# A fitted model's guesses for known or invented materials

1. triclinic C12H15NO4Se in P-1: ML-r²SCAN r2SCAN gap without the coupling 3.55 eV
2. C6H5ClN2O in P21/c: ML-r²SCAN r2SCAN gap without the coupling 3.37 eV
3. monoclinic Ge1 Na1 Rb1 S3 in C2/m: ML-r²SCAN r2SCAN gap without the coupling 2.58 eV
4. orthorhombic RbAgMgS2 (rubidium silver magnesium sulfide) in Cmme: ML-r²SCAN r2SCAN gap without the coupling 2.63 eV